Estimates from a network trained on simulations for known or invented materials.

According to ML-DFT (r2SCAN), LaV3O9 [P6_3/m] (remark: without LO-TO splitting) has a highest optical phonon frequency at Γ of 1019 1/cm.

At the ML-r²SCAN+rVV10 level, YAsPd2PbO9 [P-1] (remark: without LO-TO splitting) shows a highest optical phonon frequency at Γ of 717 1/cm.

According to ML-DFT (r2SCAN), Hg3Ge4 [P-3m1] (remark: without LO-TO splitting) has a highest optical phonon frequency at Γ of 243 1/cm.

According to ML-DFT (r2SCAN), Ba3ZnCo2P5N7 [R-3m] (remark: without LO-TO splitting) has a highest optical phonon frequency at Γ of 1085 1/cm.